Task: estimate the ML-r2SCAN result for I in Au at 600 K.
Answer: grain boundary segregation free energy -0.7 eV

Q: What does ML-r2SCAN give for Ir solute in Pt at 600 K?
A: The grain boundary segregation free energy is 0.0 eV.

Q: What does ML-r2SCAN give for Hg solute in Pt at 550 K?
A: The grain boundary segregation free energy is -0.3 eV.

Q: What does ML-r2SCAN give for Mg solute in Cu at 900 K?
A: The grain boundary segregation free energy is -0.4 eV.